1. La3FeReO6S3 [P63/m], (30-32) surface, from the bulk band edges: ML-DFT-HSE06 IP 5.22 eV